monoclinic CGa$_7$N$_7$Sn (Pm) by ML-hybrid DFT (HSE06) -> ion-clamped dielectric constant 5.60
tetragonal KPd$_3$RbSe$_4$ (P4/mmm) by ML-DFT (r2SCAN) -> high-frequency dielectric constant ε$_∞$ (r2SCAN) 7.53
orthorhombic CoO$_4$Rb$_2$Si (Cmc2$_1$) by ML-hybrid DFT (HSE06) -> ion-clamped dielectric constant 2.69
orthorhombic CsInMgSe$_3$ (Cmcm) by ML-hybrid DFT (HSE06) -> ion-clamped dielectric constant 4.84
tetragonal Cd$_2$HfO$_4$ (I4$_1$/a) by ML-r2SCAN and HSE06 -> ion-clamped dielectric constant 4.30
orthorhombic dipotassium selenate (Fddd) by ML-DFT (r2SCAN) -> high-frequency dielectric constant ε$_∞$ (r2SCAN) 2.34
tetragonal BePb$_{26}$S$_{27}$ (I4/mmm) by ML-DFT (r2SCAN) -> high-frequency dielectric constant ε$_∞$ (r2SCAN) 13.3
tetragonal ordered Hg$_{0.625}$Zn$_{0.375}$S (I$\bar{4}$m2) by ML-r2SCAN and r2SCAN+rVV10 -> ion-clamped dielectric constant 7.69
rhombohedral AgNbO$_6$W (R3) by ML-DFT (r2SCAN) -> ion-clamped dielectric constant 5.88
triclinic bismuth cobaltate (P$\bar{1}$) by ML-HSE06, on the structure from r2SCAN+U -> ion-clamped dielectric constant 5.90
LaZr3F15 (Amm2) by ML-DFT (r2SCAN) -> high-frequency dielectric constant ε$_∞$ (r2SCAN) 2.42
monoclinic CdCu$_2$GeSTe$_3$ (Cm) by ML-DFT (r2SCAN) -> high-frequency dielectric constant ε$_∞$ (r2SCAN) 12.9
hexagonal HScSe (P$\bar{6}$m2) by ML-hybrid DFT (HSE06) -> ion-clamped dielectric constant 10.2
orthorhombic O$_4$SeTi (Pnma) by ML-DFT (r2SCAN) -> ion-clamped dielectric constant 4.64
orthorhombic CoO$_6$Y$_3$ (Cmc2$_1$) by ML-DFT (r2SCAN) -> ion-clamped dielectric constant 4.53
trigonal Be$_2$Cl$_8$Rb$_3$Tl (P$\bar{3}$m1) by ML-r2SCAN0 -> ion-clamped dielectric constant 2.55